Estimates for ideal, clean interfaces

ML-predicted r²SCAN+rVV10 gives Pm-3m PaIr3(111) on a R-3m B6P(0001) substrate (remark: this method failed a lab check: work of separation) a work of separation of 4.3 J/m². ML-predicted r²SCAN+rVV10 predicts that I-4 Zr3Te(100) on Pm-3m ScF3(100) (remark: this method failed a lab check: work of separation) has a work of separation of 1 J/m². ML-predicted r²SCAN+rVV10 gives Pmmn Cu3Ge(001) on a Fm-3m AgBr(111) substrate (remark: this method failed a lab check: work of separation) a work of separation of 1 J/m². ML-predicted r²SCAN+rVV10 predicts that P2_1/m Nb2Se3(10-1) on an I4/mmm In(001) substrate has a work of separation of 0.6 J/m². ML-predicted r²SCAN+rVV10 gives Pnma NaMgF3(101) on a Cmc2_1 Rb2Se3(010) substrate a work of separation of 0.6 J/m². ML-predicted r²SCAN+rVV10 gives P63/mmc Re(10-10) on P4/nmm Ta2Se(001) a work of separation of 1.5 J/m². ML-predicted r²SCAN+rVV10 predicts that Pbca ZnAs(001) on a P4_2/mnm ZnF2(101) substrate has a work of separation of 0.7 J/m². ML-predicted r²SCAN+rVV10 gives R-3c Ga2O3(10-11) on Fm-3m LaN(100) a work of separation of 1.7 J/m². ML-predicted r²SCAN+rVV10 predicts that Fm-3m HfB12(111) on a Pbcn Mo2C(010) substrate has a work of separation of 5.4 J/m². ML-predicted r²SCAN+rVV10 predicts that C2/m Pt3Si(110) on P63/mmc Cd(0001) has a work of separation of 2.2 J/m². ML-predicted r²SCAN+rVV10 gives Rh(111) on N-ended Ta2N(11−21) (ε-Fe2N structure) (remark: this method has passed no lab check, and failed one on pairs that react) a work of separation of 3.5 J/m². ML-predicted r²SCAN+rVV10 predicts that I4/mmm In(101) on a P-6m2 NbN(10-11) substrate has a work of separation of 2.6 J/m². ML-predicted r²SCAN+rVV10 gives P-62m Pd2Si(10-10) on I-42d ZnSnSb2(101) (remark: this method failed a lab check: work of separation) a work of separation of 1.7 J/m². ML-predicted r²SCAN+rVV10 gives Pm-3m HfIr3(110) on a P6_3/mmc Mg(0001) substrate a work of separation of 3.8 J/m². ML-predicted r²SCAN+rVV10 gives Fm-3m YH2(111) on a C2/c LuNbO4(110) substrate (remark: this method failed a lab check: work of separation) a work of separation of 1 J/m². ML-predicted r²SCAN+rVV10 predicts that P-6m2 MoP(10-10) on a R-3m RbDyS2(10-11) substrate (remark: this method failed a lab check: work of separation) has a work of separation of 0.7 J/m².